Within ML-r2SCAN+rVV10, the (102) surface of MgCd3Se4 (space group I-42m) (from the bulk band edges) is found to have an ionization potential (IP) of 6.18 eV.
Within ML-r2SCAN meta-GGA, a monoclinic silver(I) carbonate(20-1) slab (from the bulk band edges) is found to have an ionization potential (IP) of 5.27 eV.
a Ba3Zr2O7(010) slab (space group Cmcm, #63) (from the bulk band edges) was studied in ML-r2SCAN meta-GGA, where its ionization potential (IP) equals 4.00 eV.
Within ML-r2SCAN meta-GGA, a CaSnGeO5(10-2) slab (space group P-1, #2) (from the bulk band edges) is found to have an ionization potential (IP) of 7.59 eV.
a Sr2MoO5(100) slab (space group C2/c, #15) (from the bulk band edges) was studied in ML-r2SCAN meta-GGA, where its ionization potential (IP) equals 4.40 eV.
Within ML-HSE06 hybrid DFT, the (10-17) surface of RbK3(NO3)4 (space group R32) (from the bulk band edges) is found to have an ionization potential (IP) of 6.90 eV.
Within ML-HSE06 hybrid DFT, the (111) surface of potassium bromoplatinate (K2PtBr6) (space group Fm-3m, #225) (from the bulk band edges) is found to have an ionization potential (IP) of 6.95 eV.
The (11-20) surface of Lu2Al2GeSe6S2 (space group R3m) (from the bulk band edges) was studied in ML-HSE06 hybrid DFT, where its ionization potential (IP) equals 6.16 eV.
Within ML-r2SCAN meta-GGA, a Be7BO7N(11-23) slab (space group P3m1, #156) (from the bulk band edges) is found to have an ionization potential (IP) of 6.67 eV.
Within ML-HSE06 hybrid DFT, an ordered Hf0.75Zr0.25O2(100) slab (space group P-1, #2) (from the bulk band edges) is found to have an ionization potential (IP) of 7.18 eV.
The (11-20) surface of MgGaAsS (space group R3m) (from the bulk band edges) was studied in ML-HSE06 hybrid DFT, where its ionization potential (IP) equals 5.44 eV.
Within ML-r2SCAN meta-GGA, a Rb3TeO3F3(02-21) slab (space group R3, #146) (from the bulk band edges) is found to have an ionization potential (IP) of 5.47 eV.
The (100) surface of S6H16Ag2Cl4N2 (space group P21/c) (from the bulk band edges) was studied in ML-r2SCAN+rVV10, where its ionization potential (IP) equals 5.95 eV.
The (10-1) surface of B6O7 (space group P21/m) (from the bulk band edges) was studied in ML-HSE06 hybrid DFT, where its ionization potential (IP) equals 7.30 eV.
The (20-1) surface of Ca2Bi2O2S3 (space group C2/m) (from the bulk band edges) was studied in ML-r2SCAN meta-GGA, where its ionization potential (IP) equals 4.94 eV.
Within ML-HSE06 hybrid DFT, the (110) surface of MgB2C2 (space group Pnnm) (from the bulk band edges) is found to have an ionization potential (IP) of 3.90 eV.